Surrogate-model predictions

- alpha-Al<sub>2</sub>O<sub>3</sub>, defect pair of W on the Al site and Li in an interstitial position: ML-predicted HSE06 (remark: shallow levels aren't counted) transition level above valence band (+3/+2) 2.98 eV
- anatase TiO<sub>2</sub> (I4<sub>1</sub>/amd), defect pair of Fe on the Ti site and N on the O site: estimated HSE06 (remark: shallow levels aren't counted) transition level above valence band (+7/+6) 0.83 eV
- wurtzite GaN, defect pair of Sn on the Ga site and Te on the N site: ML-predicted HSE06 (remark: shallow levels aren't counted) transition level above valence band (+2/+1) 3.16 eV
- HfZrO<sub>4</sub> (Pc), defect pair of Ge on the Zr site and Mg on the Hf site, an ordered alloy: ML-HSE06 (remark: shallow levels aren't counted) transition level above valence band (0/-2) 1.3 eV
- monoclinic ZrO<sub>2</sub>, defect pair of W on the Zr site and Cr in an interstitial position: surrogate HSE06 (remark: shallow levels aren't counted) transition level above valence band (+4/+3) 2.33 eV
- rutile SnO<sub>2</sub> (P4<sub>2</sub>/mnm), defect pair of Sr on the Sn site and an O vacancy: ML-HSE06 (remark: shallow levels aren't counted) transition level above valence band (+2/+1) 0.27 eV
- baddeleyite-type HfO<sub>2</sub>, defect pair of As on the Hf site and Te on the O site: ML-estimated HSE06 (remark: shallow levels aren't counted) transition level above valence band (+7/+5) 0.51 eV
- zinc-blende InP (F-43m), K on In's site next to a vacancy of In: ML-predicted HSE06 (remark: shallow levels aren't counted) transition level above valence band (-1/-2) 0.94 eV